cubic Co2FeGa (space group No. 225) / ML-r²SCAN (remark: without LO-TO splitting) / highest zone-center phonon frequency: 274 cm⁻¹
monoclinic La2O7Si2 (space group No. 14) / ML-r²SCAN (remark: without LO-TO splitting) / highest zone-center phonon frequency: 1074 cm⁻¹
WMoO5 (space group P21) / ML-r²SCAN (remark: without LO-TO splitting) / highest zone-center phonon frequency: 902 cm⁻¹
triclinic Ga6K2MnSe3Te8 (space group No. 2) / ML-r2SCAN+rVV10 (remark: without LO-TO splitting) / highest zone-center phonon frequency: 261 cm⁻¹
cubic BrH (space group No. 225) / ML-r²SCAN (remark: without LO-TO splitting) / highest zone-center phonon frequency: 1021 cm⁻¹
La2SnO6 (space group I41/acd) / ML-r²SCAN (remark: without LO-TO splitting) / highest zone-center phonon frequency: 788 cm⁻¹
Ba2LaAlO5 (space group Cmc21) / ML-r²SCAN (remark: without LO-TO splitting) / highest zone-center phonon frequency: 745 cm⁻¹
rhombohedral BiGe52Tl (space group No. 160) / ML-r²SCAN (remark: without LO-TO splitting) / highest zone-center phonon frequency: 305 cm⁻¹
triclinic MgO3P3Sc3Sr2 (space group No. 2) / ML-r2SCAN+U (remark: without LO-TO splitting) / highest zone-center phonon frequency: 585 cm⁻¹
yavapaiite-type BaO8P2Sn / ML-r²SCAN (remark: without LO-TO splitting) / highest zone-center phonon frequency: 1195 cm⁻¹
monoclinic Ga2RhZr2 (space group No. 12) / ML-r²SCAN (remark: without LO-TO splitting) / highest zone-center phonon frequency: 257 cm⁻¹
monoclinic LiO8ScW2 (space group No. 12) / ML-r²SCAN (remark: without LO-TO splitting) / highest zone-center phonon frequency: 935 cm⁻¹
cubic Mg24Sc5 (space group No. 217) / ML-r²SCAN (remark: without LO-TO splitting) / highest zone-center phonon frequency: 309 cm⁻¹
tetragonal Cd2Pb8S12Se (space group No. 84) / ML-r²SCAN (remark: without LO-TO splitting) / highest zone-center phonon frequency: 279 cm⁻¹
cubic Cr2Te4Zn (space group No. 227) / ML-r2SCAN+rVV10 (remark: without LO-TO splitting) / highest zone-center phonon frequency: 255 cm⁻¹
tetragonal CoCuO4Rh (space group No. 91) / ML-r2SCAN+U (remark: without LO-TO splitting) / highest zone-center phonon frequency: 630 cm⁻¹
orthorhombic IrO3Sr (space group No. 63) / ML-r²SCAN (remark: without LO-TO splitting) / highest zone-center phonon frequency: 654 cm⁻¹
triclinic BaFe3N6Na2O21 (space group No. 1) / ML-r2SCAN+U (remark: without LO-TO splitting) / highest zone-center phonon frequency: 1466 cm⁻¹
orthorhombic Ba3Ga2Pt2 (space group No. 71) / ML-r²SCAN (remark: without LO-TO splitting) / highest zone-center phonon frequency: 197 cm⁻¹
orthorhombic Ga6O10Pd3S5 (space group No. 58) / ML-r²SCAN (remark: without LO-TO splitting) / highest zone-center phonon frequency: 809 cm⁻¹
RbInTe2 (space group R-3m) / ML-r2SCAN+rVV10 (remark: without LO-TO splitting) / highest zone-center phonon frequency: 156 cm⁻¹
orthorhombic AlGa2Li2NaO6 (space group No. 33) / ML-r²SCAN (remark: without LO-TO splitting) / highest zone-center phonon frequency: 855 cm⁻¹
triclinic Ag2GeHf3O12Tl6 (space group No. 2) / ML-HSE06 (remark: without LO-TO splitting) / highest zone-center phonon frequency: 774 cm⁻¹
CuAsSe2 (space group Pna21) / ML-r2SCANh (remark: without LO-TO splitting) / highest zone-center phonon frequency: 245 cm⁻¹